1. CaCuF4 (space group I4/mcm, #140): ML-r2SCAN+U E_f -3.1 eV per atom
2. junction between PbTiO3 and Sr0.5Pb0.5Zr0.75Sn0.25O3, coherently strained to (001)-oriented Ba0.5Pb0.5Hf0.25Ti0.75O3: an ML model of a dielectric-dependent hybrid + SOC (remark: this method failed a lab check) valence-band edge of PbTiO3 above that of Sr0.5Pb0.5Zr0.75Sn0.25O3 0.2 eV
3. ScNiGa2 on top of InAs(110): ML-DFT (r2SCAN) interface energy 0.4 J/m^2
4. (100) As2Mg surface (space group Pna21, #33), from the bulk band edges: ML-hybrid DFT (HSE06) VBM depth below vacuum 5.0 eV